Machine-learning estimates for real and hypothetical materials (not first-principles results)

1. monoclinic Rb₂TiAsS₄F₄ (C2/c, #15): ML-r2SCAN meta-GGA (remark: without LO-TO splitting) highest zone-center phonon 632 cm-1
2. triclinic Al₄SnSb₂Te (P-1, #2): ML-r2SCAN+rVV10 (remark: without LO-TO splitting) highest zone-center phonon 352 cm-1
3. rhombohedral NiCr₂GeO₆ (R3, #146): ML-r2SCAN+U (remark: without LO-TO splitting) highest zone-center phonon 697 cm-1
4. orthorhombic K₂MgSiS₄ (Fddd, #70): ML-r2SCAN meta-GGA (remark: without LO-TO splitting) highest zone-center phonon 546 cm-1
5. monoclinic RaSbAsO₆ (C2/c, #15): ML-r2SCAN meta-GGA (remark: without LO-TO splitting) highest zone-center phonon 709 cm-1
6. orthorhombic Hf₄V₂O₁₃ (Ima2, #46): ML-r2SCAN+U (remark: without LO-TO splitting) highest zone-center phonon 911 cm-1
7. LaBiS3 (P21/c): ML-r2SCAN meta-GGA (remark: without LO-TO splitting) highest zone-center phonon 314 cm-1
8. SrAlBO4 (Cm): ML-r2SCAN meta-GGA (remark: without LO-TO splitting) highest zone-center phonon 1091 cm-1
9. monoclinic InGaS₃ (C2/m, #12): ML-r2SCAN+rVV10 (remark: without LO-TO splitting) highest zone-center phonon 391 cm-1
10. Li4CuTeO6 (Cmm2): ML-r2SCAN+U (remark: without LO-TO splitting) highest zone-center phonon 705 cm-1
11. Pt7Sn (Fm-3m): ML-r2SCAN meta-GGA (remark: without LO-TO splitting) highest zone-center phonon 199 cm-1
12. orthorhombic ordered Ba₀.₅Sr₀.₅Fe₂O₄ (Cmc2₁, #36): ML-r2SCAN+U (remark: without LO-TO splitting) highest zone-center phonon 792 cm-1